According to ML-DFT-HSE06, K3Sc2YS6 [P4/mbm] has an estimated band gap of 2.65 eV.

At the ML-DFT-HSE06 level, Cs3Bi2P14I3O26 [Amm2, orthorhombic] shows an estimated band gap of 2.58 eV.

At the ML-DFT-HSE06 level, Mg2IrTl [P4/mmm, tetragonal] shows an estimated band gap of 0.00 eV.

At the ML-DD-RSH-CAM with spin-orbit coupling level, Rb6MoW2Se2S9 [R3, rhombohedral] shows an estimated band gap of 2.53 eV.